Task: estimate the ML-r²SCAN result for Sr3Ga3N5 (space group C2/c, No. 15).
Answer: electron effective mass 0.25 m_e

Q: What does ML-r2SCAN+rVV10 give for MgGaAs3Br15F23 (space group C2/c)?
A: The hole mass is 10 m_e.

Q: What does ML-r2SCAN with HSE06 band edges give for Er5Si3/O-terminated diamond(111) (remark: this method failed a lab check; 4f levels left out)?
A: The electron barrier is 3.8 eV.

Task: estimate the ML-HSE06 + spin-orbit coupling result for Si0.75Ge0.25/Si0.125Ge0.875 on Si0.9375Ge0.0625(001) (remark: this method failed a lab check).
Answer: electron barrier from the first layer into the second 0.3 eV

Q: What does ML-DD-RSH-CAM give for Br replacing Se (BrSe) in SiSeS (space group C2/m, No. 12) (remark: further charges may be stable)?
A: The transition level above valence band (+1/0) is 2.6 eV.

Q: What does ML-r²SCAN give for RbHf15Mg2C6N12 (space group R-3m, No. 166)?
A: The resistivity at 300 K is 28 μΩ cm.

Q: What does ML-r2SCAN+rVV10 with HSE06 band edges give for a rhombohedral BaTiO3(11-20)/orthorhombic Sr2Ta2O7(010) heterostructure?
A: The valence offset (film less substrate) is 0.6 eV.

Task: estimate the ML-r²SCAN result for a (0001) slab of GaCo3 (space group P-6m2, No. 187).
Answer: adsorption energy of H by r2SCAN -0.6 eV

Task: estimate the ML-r2SCAN+U result for CoV2O6 (space group C2/m) (at 300 K).
Answer: isotopically pure lattice thermal conductivity 4 W/(m K)

Q: What does ML-r2SCAN, quasi-harmonic to first order give for HoVHfSn (space group F-43m)?
A: The mean linear thermal expansion at 300 K by r2SCAN is 11 10⁻⁶/K.

Q: What does ML-r²SCAN give for Ni2InP (space group P21/c, No. 14)?
A: The shear modulus is 54 GPa.

Q: What does ML-r²SCAN give for ordered Al0.875In0.125N (space group Cm, No. 8)?
A: The mean linear thermal expansion at 300 K is 3 ppm/K.

Task: estimate the ML-r2SCAN+U result for Pt2HfO6 (space group P21/m, No. 11).
Answer: predicted band gap 1.5 eV

Task: estimate the ML-r²SCAN result for Cs4Rb2Sn3Pd9Se18 (space group Pbcm, No. 57).
Answer: electronic permittivity by r2SCAN 7.2

Task: estimate the ML-r²SCAN result for ordered VFeYGe0.5Si0.5 (space group P-4m2, No. 115).
Answer: predicted band gap 0.0 eV

Task: estimate the ML-r²SCAN result for a (001) slab of SmIr2Zn2 (space group P-1, No. 2).
Answer: work function 3.9 eV